Machine-learning estimates, not calculations

compound; theory; remark; work of separation [J/m²]
Fm-3m VN(100) on F-43m ZnTe(100); ML-r²SCAN+rVV10; this method failed a lab check: work of separation; 0.61
film of cubic LaNi2 (100) on C15 MgCu2 (110); ML-r²SCAN+rVV10; -; 2.91
film of zinc-blende BeTe (110) on tetragonal AlInP2 (100) [zincblende (110)]; ML-r²SCAN+rVV10; -; 1.68
film of face-centered cubic Ag (110) on orthorhombic BiTi8O7 (010); ML-r²SCAN+rVV10; -; 1.64
film of hexagonal Nb5N6 (0001) on TiO2 (101) (P42/mnm); ML-r²SCAN+rVV10; this method failed a lab check: work of separation; 2.46
film of cubic Sr3SnO (100) on rhombohedral Ni3C (10-14); ML-r²SCAN+rVV10; -; 2.43
film of rutile IrO2 (100) on monoclinic Cu2SnS3 (010); ML-r²SCAN+rVV10; this method failed a lab check: work of separation; 1.55
film of tetragonal BaS3 (100) on α-BaCu2S2 (100); ML-r²SCAN+rVV10; -; 0.92
film of bcc Na (110) on rhombohedral AlF3 (01-12); ML-r²SCAN+rVV10; this method failed a lab check: work of separation; 0.78
film of A15 Nb3Au (100) on cubic Nb3Sn (100); ML-r²SCAN+rVV10; -; 4.79
film of orthorhombic SrSn (111) on hexagonal Hf2S (10-12); ML-r²SCAN+rVV10; -; 1.92
film of cubic Cu3Au (100) on cubic RuAl (111); ML-r²SCAN+rVV10; -; 4.1
film of orthorhombic Rb2S3 (010) on rock-salt CdO (100); ML-r²SCAN+rVV10; -; 0.5
film of bcc Cr (100) on tetragonal ZnGa2Te4 (100); ML-r²SCAN+rVV10; this method failed a lab check: work of separation; 1.29
film of β-Ta2N (11-2-1) on orthorhombic Cu2SnTe3 (010); ML-r²SCAN+rVV10; -; 2.21
film of fcc Au (110) on monoclinic Nb2O5 (100); ML-r²SCAN+rVV10; this method failed a lab check: work of separation; 0.8
I4/mmm MoSi2(101) on P63/mmc Co(0001); ML-r²SCAN+rVV10; -; 4.23
Fm-3m Al(100) on Pm-3m VIr3(110); ML-r²SCAN+rVV10; -; 5.34
film of cubic SrPd2 (100) on cubic Nb3Sn (110); ML-r²SCAN+rVV10; -; 3.35
film of monoclinic ZrTe3 (10-1) on cubic LaCd (110); ML-r²SCAN+rVV10; -; 2.01
film of cubic LuMg (100) on rhombohedral Ga2O3 (10-11); ML-r²SCAN+rVV10; this method failed a lab check: work of separation; 3.72
film of trigonal Ti2O (0001) on orthorhombic RuGa2 (001); ML-r²SCAN+rVV10; this method failed a lab check: work of separation; 4.36
film of monoclinic MoO2 (010) on cubic LaPt2 (111); ML-r²SCAN+rVV10; -; 3.03
Cmcm NbB(111) on Pnma PbCl2(100); ML-r²SCAN+rVV10; this method failed a lab check: work of separation; 1.21